{"formula": "CaNb2Co3Bi3", "sg": "Cc", "xc": "ML-HSE06", "estimated band gap Eg [eV]": 1.34}
{"formula": "SrScSiN3", "sg": "Cc", "xc": "ML-HSE06", "estimated band gap Eg [eV]": 3.87}
{"formula": "LiAl2AsTe2", "sg": "C2", "xc": "ML-DD-RSH-CAM with spin-orbit coupling", "estimated band gap Eg [eV]": 2.60}
{"formula": "Al4Zn18Ga7", "sg": "P4/nbm", "xc": "ML-HSE06", "estimated band gap Eg [eV]": 0.00}
{"formula": "K2EuGeSe5", "sg": "P1", "xc": "ML-HSE06", "estimated band gap Eg [eV]": 1.29}
{"formula": "Ga2(Co3O7)(OH)", "sg": "Pnma", "xc": "ML-HSE06", "estimated band gap Eg [eV]": 3.42}
{"formula": "Cs3RbCe2Te6", "sg": "C2/m", "xc": "ML-HSE06", "estimated band gap Eg [eV]": 1.36}
{"formula": "LaIn3Si6As4", "sg": "Pmn21", "xc": "ML-HSE06", "estimated band gap Eg [eV]": 0.69}